A fitted model's guesses for real and hypothetical materials (not calculations).

With ML-r2SCAN+rVV10, we obtain for monolayer SnSe2 on Mo(100) an ideal work of separation (unrelaxed) of 6.5 J/m^2.

With ML-r2SCAN+rVV10, we obtain for the Cu<sub>3</sub>Au(111)–monolayer SnSe interface an ideal work of separation (unrelaxed) of 1.0 J/m^2.

With ML-r2SCAN+rVV10, we obtain for the Rh(111)–monolayer MoSe<sub>2</sub> interface an ideal work of separation (unrelaxed) of 1.4 J/m^2.

Calculations on the Sn(101)–monolayer ZrNCl interface with ML-r2SCAN+rVV10 yield an ideal work of separation (unrelaxed) of 0.3 J/m^2.

With ML-r2SCAN+rVV10, we obtain for the ZrSiSe–monolayer ZrNCl interface an ideal work of separation (unrelaxed) of 0.2 J/m^2.

With ML-r2SCAN+rVV10, we obtain for the Sb(01-12)–monolayer SnO interface an ideal work of separation (unrelaxed) of 0.3 J/m^2.

Calculations on the Ni(100)–monolayer ZrS<sub>2</sub> interface with ML-r2SCAN+rVV10 yield an ideal work of separation (unrelaxed) of 2.1 J/m^2.

With ML-r2SCAN+rVV10, we obtain for the graphite–monolayer Bi<sub>2</sub>Te<sub>3</sub> interface an ideal work of separation (unrelaxed) of 0.3 J/m^2.

With ML-r2SCAN+rVV10, we obtain for the Re(10-10)–monolayer PtTe<sub>2</sub> interface an ideal work of separation (unrelaxed) of 2.5 J/m^2.

With ML-r2SCAN+rVV10, we obtain for the Ag(111)–monolayer ZrS<sub>3</sub> interface an ideal work of separation (unrelaxed) of 0.7 J/m^2.

Calculations on the Ag(110)–monolayer PbI<sub>2</sub> interface with ML-r2SCAN+rVV10 yield an ideal work of separation (unrelaxed) of 0.4 J/m^2.

With ML-r2SCAN+rVV10, we obtain for the HfSiS–monolayer SnO interface an ideal work of separation (unrelaxed) of 0.3 J/m^2.